Surrogate-model predictions for possibly hypothetical materials (not simulated directly).

[ML-r2SCAN+rVV10 with HSE06 band edges] ε-GaSe(0001)/InSe(0001) [P-6m2] junction, lattice match 2: Ev(film) - Ev(substrate) = 0.18 eV
[ML-r2SCAN+rVV10 with HSE06 band edges] cubic antiperovskite Sr3BiN(110)/B3 AlSb(110) junction: Ev(film) - Ev(substrate) = 0.70 eV
[ML-r2SCAN+rVV10 with HSE06 band edges] Fm-3m Mg2Si(110) on C2/m MnPS3(001): Ev(film) - Ev(substrate) = 2.22 eV
[ML-r2SCAN+rVV10 with HSE06 band edges] P-3m1 MgCl2(0001) on Pnma SrZnO2(001): Ev(film) - Ev(substrate) = -2.70 eV
[ML-r2SCAN+rVV10 with HSE06 band edges] F-43m GaP(110) on Fm-3m ZrO2(110): Ev(film) - Ev(substrate) = 2.94 eV
[ML-r2SCAN+rVV10 with HSE06 band edges] cubic BaF2(111)/rhombohedral Sb2Te2Se(0001) junction: Ev(film) - Ev(substrate) = -4.35 eV
[ML-r2SCAN+rVV10 with HSE06 band edges] orthorhombic YAlO3(001)/skutterudite IrSb3(110) junction: Ev(film) - Ev(substrate) = -3.67 eV
[ML-r2SCAN+rVV10 with HSE06 band edges] cubic ScPtSb(110)/matlockite-type BaHCl(001) junction: Ev(film) - Ev(substrate) = 3.26 eV
[ML-r2SCAN+rVV10 with HSE06 band edges] cubic LiCl(100)/B1 MgO(100) junction, lattice match 2: Ev(film) - Ev(substrate) = -1.24 eV
[ML-r2SCAN+rVV10 with HSE06 band edges] trigonal MgCl2(0001)/cubic RuSe2(100) junction: Ev(film) - Ev(substrate) = -3.42 eV
[ML-r2SCAN+rVV10 with HSE06 band edges] P-3m1 La2O2Se(01-11) on P63/mmc BN(0001): Ev(film) - Ev(substrate) = 1.66 eV
[ML-r2SCAN+rVV10 with HSE06 band edges] spinel MgSc2S4(110)/hexagonal CaP(10-10) junction: Ev(film) - Ev(substrate) = -2.15 eV